Estimates for ideal, clean interfaces

## La(111) in contact with Ti-terminated PbTiO₃(100)
estimated r2SCAN+rVV10 results
remark: this method failed a lab check: a work of adhesion's change between two substrates
work of interfacial separation per unit area: 2.4 J m⁻²

## ZrN(100) [Fm3̄m]/MgPSe₃(0001) [R3̄] stack
estimated r2SCAN+rVV10 results
remark: this method failed a lab check: work of separation
interface separation energy: 1.14 J m⁻²

## NaInSe₂(101̄4) [R3̄m]/RbF(100) [Fm3̄m] stack
estimated r2SCAN+rVV10 results
interface separation energy: 0.44 J m⁻²

## BaPd(010) [Cmcm]/NaI(100) [Fm3̄m] stack
estimated r2SCAN+rVV10 results
remark: this method failed a lab check: work of separation
interface separation energy: 0.42 J m⁻²

## Cmcm VB(010) on Pnma TlF3(010)
estimated r2SCAN+rVV10 results
remark: this method failed a lab check: work of separation
interface separation energy: 5.43 J m⁻²

## I-4 ZnAl2Te4(100) on I4/mmm Ba2ZrO4(001)
estimated r2SCAN+rVV10 results
interface separation energy: 0.28 J m⁻²

## TaIrTe₄(001) [Pmn2₁]/PdCu₃(100) [Pm3̄m] stack
estimated r2SCAN+rVV10 results
interface separation energy: 1.25 J m⁻²

## Cu₁₅Si₄(100) [I4̄3d]/TaC(100) [Fm3̄m] stack
estimated r2SCAN+rVV10 results
interface separation energy: 2.32 J m⁻²